Surrogate-model predictions

When a pair made of Ag at the Hf position and Ti at the Hf position (Ag_Hf–Ti_Hf) in baddeleyite-type hafnium oxide is calculated with ML-predicted hybrid DFT (HSE06), the binding energy (positive if they attract) (Fermi level at mid-gap) is 0.42 eV.